Estimated by a model fitted to DFT

Q: What does ML-estimated HSE06 hybrid DFT give for a nearest-neighbor Y_Hf–Na_Hf pair in monoclinic HfO2 in P2_1/c?
A: The pair binding energy (Na_Hf^{0} + Y_Hf^{1-} ⇌ (Na_Hf–Y_Hf)^{1-}, isolated defects minus complex) is 0.47 eV.